## TlSrSbS4 (space group Pnma)
ML-r2SCAN+rVV10 results
K_0: 27.0 GPa

## YCu5 on InP(001)
ML-r2SCAN with HSE06 band edges results
remark: this method failed a lab check
electron barrier height: 0.10 eV

## crystalline W3Os in contact with a-Al2O3
ML-r²SCAN results
remark: a learned potential made the glass
ideal work of separation with unrelaxed surfaces: 2.48 J m-2

## Y13Ag2 (space group C2)
ML-r²SCAN results
G: 21.8 GPa